Neural-network predictions for possibly hypothetical materials (not first-principles results).

[ML-r2SCAN meta-GGA] Mn3Fe4 [I4/mmm], (101) surface: work function = 3.88 eV
[ML-r2SCAN+U] K2ZnV2O7 [C2/c]: electron effective mass = 10.4 m_e
[ML-r2SCAN+rVV10] SiC(110) (F-43m) on a TiC(100) substrate (remark: this method failed a lab check): work of separation = 2.91 J/m²
[ML-r2SCAN+rVV10] amorphous Ca41Si38Al21 oxide (remark: a learned potential made the glass): density = 2.80 g/cm³